Machine-learning estimates, not calculations

[ML-estimated HSE06] hafnon, HfSiO4, nearest-neighbour pair of a single Fe atom replacing Hf and Zn on the Si sublattice (remark: shallow levels aren't counted): ε(-1/-2) − E_V = 1.76 eV
[ML-estimated HSE06] crystalline InGaZnO4, with Ga and Zn ordered in rows, Ba_In-Hf_In complex (remark: shallow levels aren't counted): +2/+1 ionization level above the VBM = 0.2 eV
[ML-HSE06] HfZrO4 (space group Pc), nearest-neighbour pair of the Si-on-Hf substitution and one S atom in place of a host O atom, an ordered alloy (remark: shallow levels aren't counted): position of the 0/-1 level above the VBM = 5.5 eV
[ML-HSE06] β-Si3N4, complex of an In atom occupying a Si site and Zn in place of one Si atom (remark: shallow levels aren't counted): ε(0/-1) above the valence band maximum = 0.61 eV
[ML-estimated HSE06] zinc-blende ZnS, Cd_Zn-N_S pair (remark: shallow levels aren't counted): transition level above valence band (0/-1) = 0.68 eV
[ML-predicted HSE06] α-quartz SiO2, Fe on Si's site next to Nb on Si's site (remark: shallow levels aren't counted): transition level above valence band (+2/+1) = 0.05 eV
[estimated HSE06] wurtzite GaN (space group P63mc), Cu substituting for Ga in the first coordination shell of a single As atom replacing N (remark: shallow levels aren't counted): +3/+2 level, VBM-referenced = 0.19 eV
[ML-predicted HSE06] hexagonal La2O3 (space group P-3m1), Y occupying one La site immediately neighbouring one Cl atom in place of a host O atom (remark: shallow levels aren't counted): transition level for +1/0 relative to the VBM = 4.92 eV
[ML-predicted HSE06] α-Al2O3, extra N atom between lattice sites immediately neighbouring one C atom in place of a host O atom (remark: shallow levels aren't counted): position of the +3/+2 level above the VBM = 2.67 eV
[ML-estimated HSE06] zinc-blende ZnSe, hydrogen atom at an interstitial site paired with an O_i interstitial (remark: shallow levels aren't counted): transition level above valence band (+1/-1) = 1.81 eV
[estimated HSE06] 2H-WS2 (space group P63/mmc), Se on the S site beside a N_S substitution (remark: shallow levels aren't counted): E(0/-1) − E_VBM = 0.16 eV
[ML-HSE06] monoclinic ZrO2, one Na atom in an interstitial position immediately neighbouring one Li atom in place of a host Zr atom (remark: shallow levels aren't counted): +1/0 ionization level above the VBM = 0.79 eV
[ML-predicted HSE06] diamond cubic Si (space group Fd-3m), V_Si-C_i pair (remark: shallow levels aren't counted): thermodynamic charge transition level (+1/0) from the valence band = 0.27 eV
[surrogate HSE06] monoclinic HfO2, Be on Hf's site next to Sr on Hf's site (remark: shallow levels aren't counted): ε(+1/0) − E_V = 0.54 eV
[ML-estimated HSE06] wurtzite ZnO (space group P63mc), In on Zn's site next to interstitial Zn (remark: shallow levels aren't counted): +3/+1 level relative to the VBM = 2.22 eV
[surrogate HSE06] cubic Y2O3 (space group Ia-3), Se_O-V_O pair (remark: shallow levels aren't counted): transition level above valence band (0/-1) = 5.3 eV
[ML-HSE06] cubic diamond (C), Mg on the C site paired with a Fe atom at an interstitial site (remark: shallow levels aren't counted): transition level above valence band (0/-1) = 3.44 eV
[surrogate HSE06] wurtzite AlN (space group P63mc), Sn substituting for Al beside Ca on the Al site (remark: shallow levels aren't counted): thermodynamic +1/0 level above the valence band = 0.66 eV
[ML-estimated HSE06] h-BN, nearest-neighbor pair of a K_i interstitial and Sn on the B site (remark: shallow levels aren't counted): transition level above valence band (0/-1) = 5.45 eV
[ML-estimated HSE06] bixbyite In2O3, F on O's site next to S on O's site (remark: shallow levels aren't counted): position of the +5/+3 level above the VBM = 0.53 eV